In place of calculations or measurements, all entries below give a machine-learned model's estimate of what the named method would yield. Some random noise has been added.

Property: work of adhesion (energy per area to part the interface into relaxed surfaces, leaving the impurity where the energy is lower); system: the Ru(0001)-on-Ti-ended PbTiO3(100) (tetragonal perovskite structure) interface carrying 13.8 C atoms per square nanometre (remark: this method failed a lab check: a work of adhesion's change between two substrates); ML-estimated r2SCAN+rVV10 value: 1.8 J/m².
For TiN(001) deposited over Cl impurities at 1.2e15 cm⁻² on Ru-ended caesium chloride-type RuSi(111) (remark: this method has passed no lab check, and failed one on pairs that react), the film-substrate work of separation (including relaxation, with the impurity remaining on the surface where it is more stable) expected from ML-estimated r2SCAN+rVV10 is 1.49 J/m2.
The value we adopt for the ML-estimated r2SCAN interface segregation energy of an extra Ta atom between lattice sites at the VGe2 (CrSi2 type)/SiGe(001) interface (remark: an idealized interface) is -3.3 eV.
What does ML-estimated HSE06 give for the total cluster binding energy of a single SiGaV defect in germanium (remark: all defects neutral)? 0.8 eV.
Next is a pair of adjacent defects in hexagonal La2O3 comprising substitutional P on the O site and one Ag atom in place of a host La atom, where ML-estimated HSE06 puts the association energy (energy released on pairing, with all species neutral) at 1.1 eV.
The relaxed adhesion energy (work per area to split the interface, minimized over which surface keeps the impurity) for the Li(110)/wurtzite-type AlN(11-20) interface after the addition of 3.7e14 atoms/cm² of Zr (remark: not checked against measurements), according to ML-estimated r2SCAN, is 1.8 J/m2.
The predicted neutral-pair binding energy (positive when the pair is more stable than its separate neutral parts) for the Se-on-N substitution and Bi on the N sublattice in adjacent positions in the bulk hexagonal BN lattice, using ML-estimated HSE06, is 0.6 eV.
With the ML-estimated r2SCAN functional, the best-site segregation energy for C occupying one Si site at the Hf2Pd/Si(001) interface (remark: an idealized interface) works out to about -2.2 eV.
